{"compound": "K3UPu2Te6", "space_group": "C2/m, no. 12", "method": "ML-r²SCAN+rVV10", "estimated band gap [eV]": 0.17}
{"compound": "Sr3Pt3B", "space_group": "Cmcm, no. 63", "method": "ML-r²SCAN", "bulk modulus [GPa]": 66}
{"compound": "cubic CoAl(110)/tetragonal MgF2(100) interface", "method": "ML-r²SCAN+rVV10", "remark": "this method failed a lab check", "interfacial work of separation [J/m2]": 0.44}
{"compound": "Ba2Pt2In3Sn", "space_group": "Cm, no. 8", "method": "ML-r²SCAN", "shear modulus μ [GPa]": 25.4}
{"compound": "BaMg5As4", "space_group": "P-3m1", "system": "K on Ba's site", "method": "ML-r²SCAN with HSE06 band edges", "remark": "further charges may be stable", "(0/+1) defect level above the top of the valence band [eV]": 0.01}
{"compound": "Ti2Ni2InBi", "space_group": "I-42d, no. 122", "system": "(110) facet", "method": "ML-r²SCAN", "Ead of H using r²SCAN [eV]": -1.08}
{"compound": "Pr2(HPO3)3·H2O", "space_group": "P21/c, no. 14", "system": "substitutional Zr impurity at the Pr site", "method": "ML-HSE06", "remark": "further charges may be stable; 4f levels left out", "(0/+1) defect level above the top of the valence band [eV]": 5.03}
{"compound": "amorphous Al78Sr14La8 oxide", "method": "ML-r²SCAN", "remark": "a learned potential made the glass", "zero-frequency dielectric constant": 10.3}